Formula  Space group  System  Theory  Ionization potential [eV]
SrZnSbF (102)  P4/nmm  from the bulk band edges  ML-r²SCAN  3.53
Ba3(SiO3)Cl4 (001)  Pnma  from the bulk band edges  ML-HSE  6.35
Ni3P2O8  Cmce  (100) surface, from the bulk band edges  ML-HSE  9.17
Mg5N2Te2  Pbam  (201) surface, from the bulk band edges  ML-HSE  4.93